Machine-learning estimates, not calculations

We ran estimated HSE06 hybrid DFT on As on N's site next to Y on Ga's site in wurtzite GaN (P63mc) (remark: shallow levels aren't counted) and found that its (4+/2+) level relative to the valence band maximum is 0.02 eV.
We ran surrogate HSE06 hybrid DFT on the nitrogen-chlorine pair (NO–ClO) in rhombohedral perovskite lanthanum aluminate and found that its binding energy E_b for Cl_O• + N_O••• → (Cl_O-N_O)•••• (positive = bound) is -0.06 eV.
We ran estimated HSE06 hybrid DFT on the carbon-boron pair (CO–BGa) in beta-gallium oxide (C2/m) and found that its binding energy E_b for B_Ga• + C_O•••• → (B_Ga-C_O)••••• (positive = bound) is 1.55 eV.
We ran surrogate r2SCAN meta-GGA on vacancy-assisted diffusion of substitutional antimony on nickel sites in fluorite-type nickel disilicide and found that its migration barrier is 3.35 eV.
We ran ML-estimated HSE06 hybrid DFT on the oxygen-scandium pair (Oᵢ–Sc_Si) in 4H-silicon carbide (remark: shallow levels aren't counted) and found that its (-/3-) level's depth below the conduction band minimum is 0.21 eV.
When the carbon-sodium pair (Cᵢ–Na_B) in c-boron nitride is calculated with ML-predicted HSE06 hybrid DFT (remark: shallow levels aren't counted), the (-/2-) level relative to the valence band maximum is 4.13 eV.
We ran surrogate HSE06 hybrid DFT on the strontium-chlorine pair (SrAl–ClO) in α-alumina (remark: shallow levels aren't counted) and found that its (+/0) level relative to the valence band maximum is 0.97 eV.
When Sb on Si's site next to interstitial Cu in diamond cubic Si (Fd-3m) is calculated with ML-HSE06 hybrid DFT, the binding energy E_b for Sb_Si• + Cuᵢ• → (Sb_Si-Cuᵢ)•• (positive = bound) is -0.4 eV.